These calculated values have been blurred a little, so none is exact.

For the complex formed by hafnium incorporated on the indium sublattice and the indium vacancy (Hf_In–V_In) in bixbyite diindium trioxide, the E_b (neutral defects, isolated defects minus complex) at the approximate HSE06 level of theory is 1.4 eV.
If approximate r2SCAN (Ansatz, on VASP's structure) is used for wide sample 7 of the Se-doped a-Ti0.50(Si,Ge)0.50/Si0.5Ge0.5 junction (dopant in place of Ge at film site 12, 4 Ti + 2 Ge coordination), the resulting segregation energy E_seg from the bulk is -2.25 eV.
The E_mig for 3D diffusion obtained with approximate r2SCAN for Cl migration by the interstitial mechanism in InP (F-43m, zinc-blende, charge -1) is 1.2 eV.
For a system consisting of Si on N's site next to interstitial H in beta-Si3N4 (P63/m), the approximate PBE0 ε(0/−2) − E_v is about 4.60 eV.
The short answer is that the approximate HSE06+SOC VBO (first layer − the second layer) for the AlGaN (6.25% Al)/In0.125Al0.5Ga0.375N heterojunction (substrate: GaN(0001)) (remark: this method failed a lab check: barrier for holes) is about 0.2 eV.
Going by approximate r2SCAN, the migration barrier within the (0 0 1) plane for silver interstitial migration in tetragonal tin(II) oxide (charge state +1) should be 0.32 eV.
The approximate HSE06 number for the E_b (Fermi level in the middle of the gap, isolated defects minus complex) of Al on Ga's site next to a vacancy of Ga in wurtzite GaN (P63mc) is about 0.0 eV.
With the approximate r2SCAN functional, the activation barrier for 3D migration (upper bound) for palladium interstitial migration in wurtzite gallium mononitride (charge state 0) works out to 1.42 eV.
Approximate r2SCAN predicts the activation barrier for 3D migration (upper bound) for silicon interstitial migration in wurtzite gallium mononitride (charge state +4) (remark: In r2SCAN another form that isn't compact lies up to 0.1 eV below the one that the barrier counts from) to be about 2.33 eV.
Based on approximate r2SCAN, the minimum segregation energy for the Rh(Zr) alloy at 550 K is estimated at about -0.55 eV.
The approximate r2SCAN+rVV10 with HSE06 band edges functional places the VBO (film − the substrate) for tetragonal ZrO2(001) deposited on columbite CaNb2O6(010) at about -0.19 eV.
